Surrogate-model predictions (not calculations)

a-AlDyO3/SiGe3 stack; ML-r²SCAN with hybrid band edges (remark: a learned potential made the glass; this method failed a lab check; 4f levels left out); electron barrier: 2.52 eV
Y15AlSn2Ir12 (Cmcm); ML-r2SCAN meta-GGA; plasma frequency: 2.42 eV
Ti2Nb14In3MoW (P4/mmm); ML-r2SCAN meta-GGA; bulk modulus: 163 GPa
a-SiO2/a-HfO2 (oxide layer: 75% Ba + 25% Rb); ML-r2SCAN meta-GGA (remark: a learned potential made the glass; this method failed a lab check; the HfO2 is largely crystalline); threshold shift: -1.555 V
amorphous (TiO2)0.41(SiO2)0.41(ZnO)0.18; ML-r²SCAN+rVV10 (remark: a learned potential made the glass); formation energy: -2.91 eV/atom
Y6SbSe5 (C2/m); ML-PBEsol with spin–orbit coupling; resistivity at 300 K: 35.7 μΩ cm
Pt2Al3Si (R3m); ML-r2SCAN meta-GGA; bulk modulus: 153 GPa
RbF3 (Pnma); ML-r²SCAN+rVV10; shear modulus: 10.5 GPa
SnFeSb (F-43m); ML-PBEsol with spin–orbit coupling; resistivity at 300 K: 48 μΩ cm
ordered Hg0.75Zn0.25S (110) (I-42m); ML-r²SCAN+rVV10; surface energy: 0.43 J/m²
AlSb(110) contacted by TaN; ML-r2SCAN meta-GGA; interface energy: -0.62 J/m²
amorphous Ga47Sn47Zn6 oxide; ML-r²SCAN+rVV10 (remark: a learned potential made the glass); Young's modulus: 128 GPa
Ge4S9 (Pca2_1), S monovacancy; ML-HSE06 hybrid DFT (remark: further charges may be stable); transition level above valence band (0/-1): 2.63 eV
CsRbHgSnSe4 (P6_3mc); ML-r²SCAN+rVV10; mean lattice thermal conductivity with one isotope of each element at 300 K by the Boltzmann equation in r2SCAN: 0.39 W/(m K)
Na3TaO4 (R3m); ML-HSE06 hybrid DFT; estimated band gap: 5.43 eV
TlOsO3 (310) (Cm); ML-r2SCAN meta-GGA; surface energy: 0.71 J/m²
RbCu6S4 (I4/mmm); ML-r2SCAN meta-GGA; energy of formation: -0.40 eV per atom
AlN(000-1) contacted by YPb3; ML-r2SCAN meta-GGA; interface energy: 1.24 J/m²
Cr3Sb (Pm-3m); ML-GGA-PBEsol; resistivity at 300 K: 44.4 μΩ cm
amorphous Ge15Sb30Te55; an ML model of a learned potential; density: 5.89 g/cm³
CoSb2Se4 (C2/m); ML-r2SCAN meta-GGA; shear modulus: 12.1 GPa
RbSr(NH)(NH2) (Pnma); ML-HSE06 hybrid DFT; electronic permittivity: 3.07
C15 YRh2(110) grown on L10 MnPt(110); ML-r²SCAN+rVV10 (remark: this method failed a lab check); work of separation: 3.78 J/m²
NbCoSn half-Heusler; ML-GGA-PBEsol; shear modulus: 84 GPa